Neural-network predictions for materials that may not exist (not simulated directly):

When Ca4Y4Zn [I4/m] is calculated with ML-r2SCAN meta-GGA, the sunlight absorbed by an opaque piece is 39.3 %.

When Ac4Ni3Bi8 [P-4m2] is calculated with ML-r2SCAN+rVV10, the sunlight absorbed by an opaque piece is 42.3 %.

We ran ML-r2SCAN meta-GGA on CuSnS2 [P-3m1] and found that its sunlight absorbed by an opaque piece is 63.2 %.

We ran ML-r2SCAN meta-GGA on GeAuZn2 [I4/mmm] and found that its sunlight absorbed by an opaque piece is 22.9 %.

We ran ML-r2SCAN meta-GGA on MnRh4Zn [P-31m] and found that its sunlight absorbed by an opaque piece is 28.2 %.

We ran ML-r2SCAN meta-GGA on Sc2SiAl3 [P63/mmc] and found that its sunlight absorbed by an opaque piece is 39.7 %.

When AlInB3 [Cmcm] is calculated with ML-r2SCAN meta-GGA, the sunlight absorbed by an opaque piece is 40.3 %.

We ran ML-r2SCAN meta-GGA on Co8BeAl5 [Cmmm] and found that its sunlight absorbed by an opaque piece is 44.4 %.